Machine-learning estimates, not calculations

crystal  space group  case  theory  remark  ε(+8/+6) − E_V [eV]
monoclinic HfO2  P21/c  Te substituting for O adjacent to Sn on the Hf sublattice  surrogate HSE06  shallow levels aren't counted  0.25